compound  symmetry  case  functional  remark  result
Na3PaS4  Cmmm  point defect Sn_Pa  ML-DFT-HSE06  further charges may be stable  (0/-1) defect level above the top of the valence band 1.52 eV
Fm-3m RbBr(100) on P-3m1 CaMg2Bi2(0001)  -  -  ML-r²SCAN+rVV10  this method failed a lab check  separation work 0.38 J/m^2
InY7O12  P2  neutral Y vacancy, Y-rich  ML-DFT-r2SCAN  -  formation energy E_f 13.83 eV
amorphous Sb28Ga9Ge10Se53  -  -  an ML model of a learned potential  -  mass density ρ_m 5.08 g cm⁻³